# Properties predicted by machine learning for possibly hypothetical materials

[ML-r²SCAN] LaIr6Ge4 [P-6m2]: shear modulus = 97 GPa
[ML-r²SCAN+rVV10 with HSE06 band edges] Fm-3m Pd(100) on Cmc21 Mg2PN3(100) (remark: this method failed a lab check): electron barrier = 3.61 eV
[ML-r²SCAN with HSE06's shift] non-crystalline Al₀.₆₂Si₀.₂₂La₀.₁₆O₁.₆₁ (remark: a learned potential made the glass; this method failed a lab check): predicted Tauc gap = 6.46 eV
[an ML model of a calculation of effective masses (r²SCAN on HSE06's structure, without spin-orbit coupling)] Na₄WSe₄S [P1̄, no. 2]: mean hole mass = 2.03 mₑ
[ML-HSE] non-crystalline La₀.₆₇Al₀.₁₇Si₀.₁₆O₁.₅₈ (remark: a learned potential made the glass): predicted gap with tail states = 5.21 eV
[ML-r²SCAN+D3] non-crystalline Sb₀.₂₈Se₀.₆₃S₀.₀₉ (remark: a learned potential made the glass): formation energy = -0.08 eV/atom
[ML-r²SCANh] CsRbLiAlAs₂ [Ibam, no. 72]: predicted band gap = 2.23 eV
[ML-r²SCAN+rVV10] amorphous Hf51Mg49 oxynitride with 8% N (remark: a learned potential made the glass): density = 7.07 g/cm³
[ML-r²SCAN] ordered Hf₀.₅Zr₀.₅RuH₃ [Amm2, no. 38], (001) surface: surface energy = 1.24 J/m²
[ML-r²SCAN] MgV2O6 [P-3]: static permittivity = 21.0
[ML-HSE] ErIn(BS3)2 [R-3] (remark: 4f levels left out): predicted band gap = 2.67 eV
[ML-r²SCAN+rVV10 with HSE06 band edges] La₂O₂Te(101) contacted by LaPb₃(100) (remark: this method failed a lab check): electron barrier = 0.95 eV
[ML-r²SCAN+rVV10] Al(001) on Sn-ended Zr₂SnC(0001) (211 MAX structure) (remark: this method failed a lab check): work of separation = 1.93 J/m²
[ML-r²SCAN] Cu₂MgSnTe₃S [Cm, no. 8], (021) surface: surface energy = 0.40 J/m²
[ML-r²SCAN] amorphous Al44Nb34B22 oxide (remark: a learned potential made the glass): static dielectric constant = 10.9
[ML-r²SCAN+rVV10] Pb2GeTeSe2 [P3m1]: bulk modulus = 44.6 GPa
[ML-r²SCAN] La₆Tb₅Gd₅I₈Cl₈O₁₆ [Pmc2₁, no. 26]: electronic permittivity by r2SCAN = 4.29
[ML-r²SCAN+U] Ca₂TiO₄ [Fd3̄m, no. 227], (100) surface: ionization potential = 6.02 eV
[ML-r²SCAN with HSE06 band edges] GaP(110) covered by Pt₃Si (remark: this method failed a lab check): electron barrier = 1.31 eV
[ML-HSE] SrCuF₄ [Pnma, no. 62]: electronic permittivity = 2.29
[ML-r²SCAN] Sr₆Nb₂₅S₂₇ [P4̄m2, no. 115], neutral Vac_S center, sulfur-rich environment: defect formation energy = 3.64 eV
[ML-r²SCAN] GdGa₃ [Pm3̄m, no. 221]: shear modulus = 45.3 GPa
[ML-r²SCAN+rVV10] monolayer WSSe (S side down) on Hf(0001): unrelaxed work of separation = 2.71 J/m²
[ML-HSE] RbTlMgF₄ [P3̄c1, no. 165], Vac_Rb center (remark: further charges may be stable): transition level above valence band (+1/0) = 0.33 eV